Estimated by a model fitted to DFT

surrogate r2SCAN+rVV10 run on RbN3(001) [I4/mcm] on a C(110) [Fd-3m] substrate finished: work of separation = 1.14 J/m²
surrogate r2SCAN+rVV10 run on LaMg2(111) [Fd-3m] on a Cr(111) [Im-3m] substrate finished: work of separation = 2.33 J/m²
surrogate r2SCAN+rVV10 run on NbAs(001) [I41md] on a FeP2(010) [Pnnm] substrate (remark: this method failed a lab check: work of separation) finished: work of separation = 4.11 J/m²
surrogate r2SCAN+rVV10 run on Nb(110) on top of HfSi(111) (FeB structure) (remark: this method has passed no lab check, and failed one on pairs that react) finished: work of separation = 3.65 J/m²
surrogate r2SCAN+rVV10 run on Pnma GeS(100) on Fm-3m SrCl2(111) finished: work of separation = 0.26 J/m²
surrogate r2SCAN+rVV10 run on Im-3m Mo(111) on Im-3m W(110) finished: work of separation = 4.94 J/m²
surrogate r2SCAN+rVV10 run on Ce(001) on top of YTaO4(010) (M′-fergusonite structure) (remark: this method failed a lab check: a work of adhesion's change between two substrates) finished: work of separation = 1.4 J/m²
surrogate r2SCAN+rVV10 run on InP(100) [F-43m] on a BaB2Se6(001) [Cmce] substrate finished: work of separation = 0.29 J/m²
surrogate r2SCAN+rVV10 run on Mo2B(001) [I4/mcm] on a ThO2(110) [Fm-3m] substrate (remark: this method failed a lab check: work of separation) finished: work of separation = 1.22 J/m²
surrogate r2SCAN+rVV10 run on La(001) on Ti2N(101) (anti-rutile structure) (remark: this method has passed no lab check, and failed one on pairs that react) finished: work of separation = 2.45 J/m²
surrogate r2SCAN+rVV10 run on Hf(0001) [P63/mmc] on a SrRuO3(010) [Pnma] substrate finished: work of separation = 6.02 J/m²
surrogate r2SCAN+rVV10 run on B6As(10-11) [R-3m] on a GaN(110) [F-43m] substrate finished: work of separation = 3.19 J/m²
surrogate r2SCAN+rVV10 run on YCo5(10-10) [P6/mmm] on a SnO2(100) [P42/mnm] substrate (remark: this method failed a lab check: work of separation) finished: work of separation = 2.79 J/m²
surrogate r2SCAN+rVV10 run on Cu2GeTe3(121) [Imm2] on a Li2CN2(101) [I4/mmm] substrate (remark: this method failed a lab check: work of separation) finished: work of separation = 0.45 J/m²
surrogate r2SCAN+rVV10 run on P6/mmm NbAu2(10-10) on Pm-3m VIr3(111) finished: work of separation = 5.2 J/m²
surrogate r2SCAN+rVV10 run on Tl(10-11) [P63/mmc] on a Li2CeP2(0001) [P-3m1] substrate (remark: this method failed a lab check: work of separation) finished: work of separation = 0.6 J/m²